Machine-learning estimates, not calculations

1. hexagonal CdSe(11-20) deposited on RbTbSe2(0001): ML-r²SCAN+rVV10 ideal work of separation (W_sep) 0.24 J m⁻²
2. Fm-3m Pt(111) on Cc Cu2SiS3(010): ML-r²SCAN+rVV10 (remark: this method failed a lab check: work of separation) ideal work of separation (W_sep) 2.13 J m⁻²
3. TiW(100) [bcc (100)] deposited on Nb3S4(10-10): ML-r²SCAN+rVV10 ideal work of separation (W_sep) 2.48 J m⁻²
4. Pm-3m SmRh(111) on P63/mmc Ti(10-10): ML-r²SCAN+rVV10 ideal work of separation (W_sep) 4.18 J m⁻²
5. hexagonal MoS2(0001) deposited on KI(110): ML-r²SCAN+rVV10 ideal work of separation (W_sep) 0.21 J m⁻²
6. Ti5Si4(001) deposited on Ag3PS4(100): ML-r²SCAN+rVV10 (remark: this method failed a lab check: work of separation) ideal work of separation (W_sep) 2.64 J m⁻²
7. orthorhombic CaSnO3(010) deposited on LaCuOS(001): ML-r²SCAN+rVV10 ideal work of separation (W_sep) 1.75 J m⁻²
8. PtTe(0001) deposited on V3Sn(100): ML-r²SCAN+rVV10 ideal work of separation (W_sep) 1.95 J m⁻²